Approximate values from a learned model for known or invented materials (not simulated directly):

Formula  Functional  Valence offset (film less substrate) [eV]
cubic NaCl(100)/defect chalcopyrite ZnAl2Te4(100) heterojunction  ML-r²SCAN+rVV10 with HSE06 band edges  -1.35